# Values estimated by a neural network for real and hypothetical materials (not simulated directly)

We ran ML-r²SCAN+U on the $\mathrm{V_{O}}^{0}$ defect in AcCrO$_{3}$ [Pnma, orthorhombic] (O-rich regime) and found that its E$_{form}$ is 5.9 eV.
We ran ML-DFT (r2SCAN) on Ta$_{3}$SiN [Cmcm, orthorhombic] and found that its bulk modulus K is 269 GPa.
When BaMg6In4AgPd11Pt3 [Pm] is calculated with ML-DFT (r2SCAN), the heat of formation is -0.6 eV per atom.
When PtAl$_{2}$ (platinum dialuminide) [Fd-3m, cubic] is calculated with ML-DFT (r2SCAN), the bulk modulus K is 149 GPa.
We ran ML-hybrid DFT (HSE06) on Al2H6B3C3Mn5O20 [P21] and found that its estimated energy band gap is 4.7 eV.
When Sr$_{3}$Si$_{6}$O$_{12}$N$_{2}$ [P-3, trigonal] is calculated with ML-DFT (r2SCAN), the average linear thermal expansion coefficient at 300 K is 9 ×10⁻⁶ K⁻¹.
We ran ML-DFT (r2SCAN) on the $\mathrm{V_{Sn}}^{0}$ defect in La$_{3}$Sn$_{4}$ [Cmcm, orthorhombic] (Sn-rich regime) and found that its E$_{form}$ is 1.4 eV.
When Rb$_{6}$HgS$_{4}$ [P6$_{3}$mc, hexagonal] is calculated with ML-HSE06+D3, the estimated energy band gap is 2.5 eV.
We ran ML-r²SCAN and r²SCAN+rVV10 on S$_{5}$Al$_{2}$Te$_{6}$ [Pbam, orthorhombic] and found that its ε$_{s}$ is 14.
When the (1 1 0) facet of GaP (gallium phosphide) [I4mm, tetragonal] is calculated with an ML model of the study of adsorption in HSE06 (starting from r²SCAN's structures), the energy of adsorption of CO from the Heyd–Scuseria–Ernzerhof (HSE06) functional is -0.3 eV.
When Mg5AgSn4 [P4/mmm] is calculated with ML-DFT (r2SCAN), the Drude plasma energy ħΩ_p is 8.4 eV.
When Fe$_{3}$AlN [Pm-3m, cubic] is calculated with ML-DFT (PBEsol), the bulk modulus K is 258 GPa.